Neither calculated nor measured, every value below is a machine-learned model's estimate of what the named method would find. Some random noise has been added.

For a single Pt interstitial sitting between the ScPt3 film and the Ge(001) surface (remark: an idealized interface), the energy of segregation (dopant at the optimal interface site minus dopant in the semiconductor) expected from ML-r2SCAN is about -0.8 eV.
Note that the ML-r2SCAN interface segregation energy (lowest-energy interface site minus semiconductor bulk site) for an extra Au atom between lattice sites where Bi (arsenic type) meets Si(111) (remark: an idealized interface) is -2.73 eV.
For interstitial Pd sitting between the RhSn film and the Si(111) surface (remark: an idealized interface), ML-r2SCAN gives the segregation energy per dopant atom as -1.7 eV.
Density functional theory with ML-r2SCAN puts the bulk-to-interface segregation energy for interstitial W at the plane of contact between Ir and Si(110) (remark: an idealized interface) at -3.2 eV.
ML-r2SCAN dopant segregation energy for Mg at a site normally held by Si at the boundary between Si(111) and a film of Ni5Ga3 (relaxed from COD 1523251) (remark: an idealized interface): -2.85 eV.
For Sn on a host lattice site at the interface that Si(001) forms with Re (remark: an idealized interface), the ML-r2SCAN dopant segregation energy is -0.3 eV.
We report the ML-r2SCAN segregation energy for an interstitial Nb atom at the interface of Ge(001) with an overlayer of amorphous TiZrO4 (remark: an idealized interface; a learned potential made the glass) as -3.33 eV.
Evaluating the bulk-to-interface segregation energy for the Ti interstitial where PtGe meets Si(001) (remark: an idealized interface) with ML-r2SCAN gives about -1.46 eV.
The ML-r2SCAN number for the minimum segregation energy (interface minus semiconductor interior, at the most favourable site) of the YTe (relaxed from COD 9008769)/Si(111) heterointerface hosting S on the Si sublattice (remark: an idealized interface) is about -2.9 eV.
Entry for an extra Hf atom between lattice sites at the plane of contact between Ti2Pd3 and Si(001) (remark: an idealized interface): ML-r2SCAN interfacial segregation energy (energy at the preferred interface site, taking the semiconductor interior as zero) = -2.8 eV.
Here the interface segregation energy (referenced to the dopant inside the semiconductor, negative if the best interface site attracts it) for the Au_i defect at the interface of LaCu2 on Si(001) (remark: an idealized interface) is given by ML-r2SCAN as about -3.39 eV.
With ML-r2SCAN, the interface segregation energy (lowest-energy interface site minus semiconductor bulk site) for the Co_i defect at the buried interface of Mo (bcc)-covered Ge(001) (remark: an idealized interface) is -2.59 eV.
For Zn occupying one Si site at the ZrGe2/Si(001) interface (remark: an idealized interface), the bulk-to-interface transfer energy (dopant energy at the best interface site minus that in the semiconductor) at the ML-r2SCAN level of theory is -1.91 eV.
According to ML-r2SCAN, the bulk-to-interface transfer energy (dopant energy at the best interface site minus that in the semiconductor) for substitutional Zn in the interfacial region of Zr2Si/SiGe(110) (remark: an idealized interface) equals -1.7 eV.
At the ML-r2SCAN level, the segregation energy (final minus initial energy as the dopant leaves the semiconductor interior for the best interface site) for N substituting for Si at the interface of Si(110) with an overlayer of RuO2 (remark: an idealized interface) is about -3.05 eV.
When a single Bi atom replacing Si at the interface of Si(111) with an overlayer of La (fcc) (remark: an idealized interface) is treated with ML-r2SCAN, the interface segregation energy (lowest-energy interface site minus semiconductor bulk site) is about -0.7 eV.
We consider Bi at a site normally held by Si located at the Si(110)/NiGe (MnP type) boundary (remark: an idealized interface), for which the ML-r2SCAN segregation energy (best interface site versus semiconductor bulk, negative values favour pile-up) is -1.3 eV.
Method: ML-r2SCAN; property: segregation energy (dopant energy at the best interface site minus that inside the semiconductor); structure: an interstitial C atom at the buried interface of IrGe (MnP type)-covered Si(111) (remark: an idealized interface); value: -2.0 eV.
